Estimates for ideal, clean interfaces

{"formula": "Pnnm CuSe₂ (010) with a Fm-3m Pb (111) overlayer", "xc": "ML-r2SCAN+rVV10", "ideal work of separation (W_sep) [J/m2]": 0.67}
{"formula": "Fm-3m TiN(100) on P4/mmm FeNi(001)", "xc": "ML-r2SCAN+rVV10", "ideal work of separation (W_sep) [J/m2]": 3.02}
{"formula": "Pca2₁ HfO₂ (110) with a Pnma Nb₂C (100) overlayer", "xc": "ML-r2SCAN+rVV10", "remark": "this method failed a lab check: work of separation", "ideal work of separation (W_sep) [J/m2]": 3.38}
{"formula": "Fm-3m TaC(100) on I-43d Y2C3(100)", "xc": "ML-r2SCAN+rVV10", "ideal work of separation (W_sep) [J/m2]": 1.77}
{"formula": "Fm-3m Ag(110) on R3m BaTiO3(11-20)", "xc": "ML-r2SCAN+rVV10", "remark": "this method failed a lab check: work of separation", "ideal work of separation (W_sep) [J/m2]": 0.88}
{"formula": "P6₃/mmc MoSe₂ (0001) with an I4/m CsAgO (100) overlayer", "xc": "ML-r2SCAN+rVV10", "ideal work of separation (W_sep) [J/m2]": 0.2}
{"formula": "Pm-3m Rb₃AuO (110) with a P-6m2 WC (11-20) overlayer", "xc": "ML-r2SCAN+rVV10", "remark": "this method failed a lab check: work of separation", "ideal work of separation (W_sep) [J/m2]": 1}
{"formula": "P-3m1 CaCd₂As₂ (10-11) with a P6₃/mmc Na₃As (0001) overlayer", "xc": "ML-r2SCAN+rVV10", "ideal work of separation (W_sep) [J/m2]": 0.72}